Estimates, from a fitted model

# ML-estimated band gap energy [eV]; ML-estimated thermal conductivity [W/mK]; ML-estimated average atomic volume [Å³]; ML-estimated static dielectric constant; ML-estimated Debye θ [K]
CdSe0.26S0.74 2.2 6.0 25.8 8.9 206
Cu7GeSe5F0.4I0.6 1.3 0.81 19.40 11.9 219
I0.96Cl0.04 1.2 0.61 43.0 5.3 101
GdBa2AlS5 3.4 0.96 25.7 14.7 263
SbAsTeSe2 0.60 0.70 26.8 162 187
Na2SrSiS4 4.3 1.53 22.6 10.3 298
Cd0.9N0.1O2 3.4 2.33 13.26 11.3 306
Cs2Te2IBr5 (Pm-3m, cubic) 1.8 0.330 39.3 10.8 118